A fitted model's guesses for possibly hypothetical materials (not simulated directly):

CuInS₄Ta₂ (P3m1), (0001) facet by ML-r²SCAN+rVV10 → surface formation energy 0.43 J m⁻²
copper (110)/monolayer hafnium disulfide contact by ML-r²SCAN+rVV10 with HSE06 band edges (remark: this method failed a lab check) → Schottky barrier height for electrons 0.27 eV
Sr3MoTe5 (Amm2), (100) surface by ML-RPBE → adsorption energy of atomic hydrogen at the GGA-RPBE level 0.28 eV
In₀.₉₃₇₅Ga₀.₀₆₂₅As₀.₃₇₅P₀.₆₂₅/In₀.₉₃₇₅Al₀.₀₆₂₅As₀.₁₂₅P₀.₈₇₅ heterojunction, pseudomorphic on InP(001) by ML-HSE06+SOC (remark: this method failed a lab check) → conduction band offset E_c(In₀.₉₃₇₅Al₀.₀₆₂₅As₀.₁₂₅P₀.₈₇₅) − E_c(In₀.₉₃₇₅Ga₀.₀₆₂₅As₀.₃₇₅P₀.₆₂₅) 0.20 eV